Surrogate-model predictions

{"formula": "P21/c NdPO4(001) on Fm-3m ZrO2(111)", "xc": "estimated r²SCAN+rVV10", "work of separation [J/m²]": 1.18}
{"formula": "film of LaCuOS(001) on GaP(111)B", "xc": "estimated r²SCAN+rVV10", "work of separation [J/m²]": 1.89}
{"formula": "TiAl(101) on Sn-ended Zr2SnC(0001) (211 MAX structure)", "xc": "estimated r²SCAN+rVV10", "remark": "this method has passed no lab check, and failed one on pairs that react", "work of separation [J/m²]": 2.89}
{"formula": "film of Tc(0001) on PdCoO2(0001)", "xc": "estimated r²SCAN+rVV10", "work of separation [J/m²]": 5.98}